Approximate values: calculated results with some random noise added.

Q: What is the approximate r2SCAN+rVV10 with HSE06 band edges Ec(WTeS) - Ec(PdS2) for the WTeS/PdS2 vdW heterojunction? A: -0.72 eV.
For the (+/0) defect level above the top of the valence band of a nitrogen-on-oxygen substitution in Cu2O (Pn-3m), approximate HSE06 yields -0.31 eV.
Here the metastable (+/0) defect level above the top of the valence band for Ga on Al's site next to interstitial H in α-Al2O3 (R-3c) is given by approximate HSE06 as 5.90 eV.
For the (-/3-) defect level below the bottom of the conduction band for a pair made of a magnesium-on-hafnium substitution and an yttrium-on-hafnium substitution in HfZrO4 (Pc, ordered alloy) (remark: Mg_Hf–Y_Hf(-3) can rearrange into a lower defect; Mg_Hf–Y_Hf can rearrange into a lower defect), the approximate HSE06 value is about 3.7 eV.
The approximate HSE06 data give the complex binding energy (Al(Sn)^- + Al(Sn)^- ⇌ (Al(Sn)–Al(Sn))^2-, positive means attraction) for a pair made of an aluminum-on-tin substitution and an aluminum-on-tin substitution in cassiterite (SnO2) as about -0.2 eV.
At the approximate r2SCAN+rVV10 with HSE06 band edges level, the Ev(BN) - Ev(ScOBr) for ScOBr on BN (remark: this method failed a lab check: barrier for holes) is about 1.6 eV.
Note that the approximate HSE06 highest saddle-point energy for solute jumps for diffusion of gallium-site hafnium via gallium vacancies in Ga2O3 (C2/m, β-phase, q=-2) (remark: r2SCAN's barrier changed by -0.35 eV from the smaller supercell to the larger, so it may not be converged in the cell's size) is about 2.80 eV.
If you need the metastable (0/-) defect level above the top of the valence band for Cl on Te's site next to a vacancy of Te in ZnTe (F-43m) (remark: Cl_Te–v_Te(0) can rearrange into a lower defect; the host may rearrange around Cl_Te–v_Te(0); the host may rearrange around Cl_Te–v_Te(-1)), approximate r2SCAN gives about -0.10 eV.
